# Properties predicted by machine learning for known or invented materials

compound & space group & theory & hole mass (along c) [m_e] \\
\hline
C$_{8}$H$_{16}$Cl$_{2}$S$_{2}$N & C2/c & ML-r2SCAN+rVV10 & 5.7 \\
SrMgO$_{3}$ (strontium magnesium oxide) & P6$_{3}$/mmc & ML-r2SCAN+U & 1.44 \\
Fr$_{3}$GaSe$_{3}$ (francium gallium selenide) & Cmce & ML-r2SCAN+rVV10 & 3.7 \\
Fr$_{2}$Pd$_{3}$S$_{4}$ (francium palladium sulfide) & Fmmm & ML-r2SCAN+rVV10 & 4.2 \\
Sr11Te2P6Se28 & P-3m1 & ML-r2SCAN+rVV10 & 2.50 \\
Cs$_{10}$Al$_{3}$Ge$_{2}$Se$_{4}$S$_{6}$ & Ibam & ML-r2SCAN+rVV10 & 4.7 \\
Pb(SeCN)Cl & Pnma & ML-r2SCAN & 1.27 \\
RaMo(PO$_{4}$)$_{2}$ & Cmc2$_{1}$ & ML-r2SCAN+U & 8.2 \\